crystal	functional	remark	threshold shift [V]
a-SiO$_2$/a-HfO$_2$ interface with Ce–Pm oxide interlayer (cation ratio 50:50)	ML-DFT (r2SCAN)	a learned potential made the glass; this method failed a lab check; the HfO2 is largely crystalline	-0.506